Approximate values from a learned model for possibly hypothetical materials (not simulated directly):

## SrMn2(P2O7)2 (P-1), at 300 K
ML-r²SCAN+U results
phonon thermal conductivity of the isotopically pure crystal: 2.61 W/mK